Estimates, from a fitted model

Columns: ML-estimated atomic volume [Å³]; ML-estimated H_V [gigapascals]; ML-estimated formation enthalpy [eV/atom]; ML-estimated bulk modulus B [gigapascals]; ML-estimated thermal conductivity [W m⁻¹ K⁻¹]
Ag3BH3C7BrF: 14.32 2.30 -0.03 19.3 1.17
Na3Sn5Br3F10: 20.4 1.13 -2.20 19.9 0.72
HgH10Br4N2O: 14.38 0.63 -0.60 16.3 0.76
La4InBiS9: 24.6 2.68 -1.81 59 0.70
Sb0.05In0.95Te: 31.2 1.21 -0.39 32.3 0.81
ZnH4C3IF2 [#15]: 14.14 1.44 -0.60 10.1 1.35
Li3B6IO10: 11.16 5.8 -2.56 63 3.14
Rb3Zr6BeCl15: 25.9 2.30 -2.01 26.9 1.10
Ni9Au2O12: 9.97 6.5 -1.01 172 7.5
Nd2MgBi2RuO9: 13.55 7.4 -2.36 116 1.33
BaBiSe2F [P4/nmm]: 26.9 1.16 -1.87 42.5 1.07
Ba2Sn [I4/mmm]: 43.7 1.00 -0.67 21.5 0.71
SnH6C2.85Si0.15I3NO: 18.59 1.25 -0.35 9.9 1.08
Cd5SnB2O10: 12.07 5.6 -1.82 125 2.54
Sr2ZnBr2O2: 20.1 2.48 -2.52 49.9 1.83
Li2MoH2O3F4: 11.03 1.61 -2.25 31.5 1.47
K0.7Na0.3InAs2O7 [#15]: 14.35 4.08 -1.73 57 2.74
B2Sr(IrS4)2: 19.07 4.73 -0.79 49.3 2.76
SrP5: 22.9 3.21 -0.52 26.1 2.24
KLaO8Te2: 14.79 4.32 -1.94 77 2.30
K2Sr3Be2P6O21: 13.60 4.73 -2.95 56 1.48
RbHf3Br2Se4: 27.1 2.25 -1.56 28.6 1.91
LaIn2ClO4: 15.89 3.65 -2.44 94 3.18
KMgAsH2O5: 11.93 2.91 -1.90 45.7 1.82
Li3B6NO13 [#62]: 9.82 3.40 -2.31 49.8 3.70
SrH4C2SClO3: 12.89 1.58 -1.18 24.1 1.44
RbAuCl4O12: 15.90 1.36 -0.29 15.5 1.33
AlIn: 21.5 0.65 0.02 54 123
SrFAg1.2Bi0.8S3: 21.6 1.47 -1.30 46.9 0.57
CaSr2(TaO4)2: 13.66 8.0 -3.32 123 1.54
CsRhBr6: 32.9 0.81 -0.88 11.1 0.51
Bi4CN3O: 19.15 2.21 -0.04 56 1.75